Estimated by a model fitted to DFT

surrogate HSE06 gives a nearest-neighbor pair of interstitial chromium and arsenic at a silicon site in 4H-SiC (P63mc) a binding energy (positive if they attract) (Fermi level at mid-gap) of -0.43 eV.
surrogate HSE06 gives the Cu_Zr-V_Zr pair in monoclinic ZrO2 a binding energy associated with Cu_Zr(-1) + v_Zr(-4) → Cu_Zr–v_Zr(-5) of 0.4 eV.
ML-predicted HSE06 predicts that the Ga vacancy beside Mg at a Ga site in α-GaN has a binding energy (positive if they attract) (Mg_Ga(-1) + v_Ga(+1) → Mg_Ga–v_Ga(0)) of 0.56 eV.
ML-HSE06 gives Mg substituting for Hf directly beside one Sn atom in place of a host Hf atom in polar orthorhombic HfO2 (Pca21) an energy lowering upon pairing, Mg_Hf(-2) + Sn_Hf(-2) → Mg_Hf–Sn_Hf(-4) of -0.31 eV.
estimated HSE06 predicts that vanadium at an interstitial site paired with a copper substitutional in α-Ge has an E_b (Fermi level at the valence band maximum, energy cost of separating the pair) of 1.37 eV.
ML-predicted HSE06 gives Li on Si's site next to interstitial K in α-quartz SiO2 (P3221) a binding energy associated with Li_Si(-2) + K_i(+1) → Li_Si–K_i(-1) of 3.29 eV.
ML-predicted HSE06 predicts that the 1NN complex of Ni on the Be sublattice with substitutional B on the Be site in wurtzite BeO has a binding energy of the pair in charge state +2 of -0.66 eV.
surrogate HSE06 gives titanium replacing a boron atom next to an oxygen interstitial in cubic BN a pair binding energy at total charge -2 of 1.82 eV.